# A fitted model's guesses for real and hypothetical materials (not calculations)

1. PaAl3S4 (I-42m): ML-DFT (r2SCAN) vibrational free energy (600 K) -117 meV/atom